Wherever a method is named below, the value is a machine-learned estimate of what it would give, not a calculation or measurement. Some random noise has been added.

Property: segregation energy; system: an interface between NbN and Ge(100) containing the Bi-on-Ge substitution (remark: an idealized interface); ML-DFT-r2SCAN value: -1.5 eV.
The ML-DFT-r2SCAN functional places the energy of segregation (dopant at the optimal interface site minus dopant in the semiconductor) for a single Au interstitial located at the SiGe(100)/Lu boundary (remark: an idealized interface) at -3.5 eV.
In the case of interstitial Cr next to interstitial Ru in diamond cubic Si (Fd-3m), the binding energy (positive = bound) for neutral pair from neutral constituents from ML-DFT-HSE06 is 1.1 eV.
The ML-DFT-HSE06 data give the binding energy (positive if they attract) (between neutral defects) for the C_i–Fe_i complex in silicon (Si) as about 1.2 eV.
For an overlayer of Pt(001) on delafossite-structured PtCoO2(11-20) with 12.7 atoms of Mg per square nanometre at the buried interface (remark: not checked against measurements), we find the ML-DFT-r2SCAN work of separation (relaxed separated slabs minus the joined interface, per unit area, with the impurity on its preferred side) to be about 2.54 J m-2.
For the AgMg(110)/CuAl2-structured W2B(101) interface after the addition of F impurities at 5.8e14 cm⁻² (remark: not checked against measurements), the work of separation (relaxed separated slabs minus the joined interface, per unit area, with the impurity on its preferred side) expected from ML-DFT-r2SCAN is 1.35 J m-2.
For the work of separation after relaxation of the Re(0001)/rock salt-structured TiC(110) interface after the addition of 9.1 atoms of Al per square nanometre (remark: not checked against measurements), ML-DFT-r2SCAN yields 3.45 J m-2.
Here the complex binding energy (positive if bound) for neutral defects for Mg on Zn's site next to Si on Zn's site in zinc-blende ZnSe (F-43m) is given by ML-DFT-HSE06 as 0.7 eV.
Here the binding energy E_b (neutral pair from neutral constituents, positive means attraction) for a Zn_i-Mg_Ge pair in zinc-blende Si0.5Ge0.5 (atomically ordered alloy) is given by ML-DFT-HSE06 as about 2.3 eV.
We report the ML-DFT-HSE06 binding energy (positive if they attract) (between neutral defects) for P on O's site next to interstitial Cu in ZrSiO4 (I41/amd) as 4.01 eV.
With the ML-DFT-r2SCAN functional, the work of separation after relaxation for the Ru(0001)/rutile-structured SnO2(110) interface after the addition of Al impurities at 3.1e14 cm⁻² (remark: not checked against measurements) works out to 1.48 J m-2.
For the TiAl(101)/rhombohedral trifluoride-structured AlF3(01-12) boundary decorated with Mn at a dose of 1.2e15 cm^-2 (remark: not checked against measurements), the work of adhesion (energy per area to part the interface into relaxed surfaces, leaving the impurity where the energy is lower) at the ML-DFT-r2SCAN level of theory is about 0.5 J m-2.
ML-DFT-HSE06 predicts the binding energy Eb (neutral pair from neutral constituents, positive = bound) for B on Ge's site next to interstitial Cl in diamond-cubic Ge (Fd-3m) to be 1.0 eV.
The table lists the ML-DFT-HSE06 complex binding energy (energy released on pairing) for neutral pair from neutral constituents for Cu on Zr's site next to P on O's site in ZrSiO4 (I41/amd) as 5.30 eV.
